Surrogate-model predictions

ML-estimated r2SCAN+rVV10 run on Y2Si2O7(110)/Na(110) interface (remark: this method failed a lab check: a work of adhesion's change between two substrates) finished: reversible work per unit area to separate the interface into two free surfaces = 0.6 J/m2
ML-estimated r2SCAN+rVV10 run on R-3m Bi2Te2Se(0001) on C2/m In2Ge2O7(010) finished: work per unit area to separate the interface into two free surfaces = 0.4 J/m2
ML-estimated r2SCAN+rVV10 run on InN(11-20) deposited on cubic CdSe(110) finished: work per unit area to separate the interface into two free surfaces = 0.9 J/m2
ML-estimated r2SCAN+rVV10 run on LuNiSb(100) deposited on NaBr(100) finished: work per unit area to separate the interface into two free surfaces = 0.9 J/m2